Estimated by a model fitted to DFT

Formula  Method  Work of separation [J/m²]
D8m W5Si3(100) deposited on cubic TiRu(100)  ML-predicted r²SCAN+rVV10  3.6